Estimates from a network trained on simulations (not calculations).

Within ML-r2SCAN+rVV10, Pnma MoGe2(001) on P42/n Zr3Si(100) (remark: this method failed a lab check) is found to have a work of separation per unit area of 3.84 J m⁻².
SrSi₆N₈(100) (Imm2)/ZrN(100) (Fm3̄m) was studied in ML-r2SCAN+rVV10 (remark: this method failed a lab check), where its work of separation per unit area equals 2.28 J m⁻².